Surrogate-model predictions

Within estimated DFT (r2SCAN), diffusion of Zr-site C via Zr vacancies in tetragonal zirconia (q = -4) is found to have a migration barrier of 2.85 eV. Al<sub>i</sub> diffusion in bixbyite indium oxide (q = +1) was studied in ML-DFT (r2SCAN), where its migration barrier equals 1.39 eV. Be<sub>i</sub> diffusion in orthorhombic yttrium fluoride (q = +2) was studied in ML-estimated DFT (r2SCAN), where its migration barrier equals 1 eV. Within estimated hybrid DFT (HSE06), diffusion of C-site vanadium via C vacancies in 4H-silicon carbide (q = 0) is found to have a migration barrier of 4.71 eV. Diffusion of O-site Br via O vacancies in monoclinic hafnium oxide (q = +1) was studied in surrogate DFT (r2SCAN), where its migration barrier equals 2.93 eV.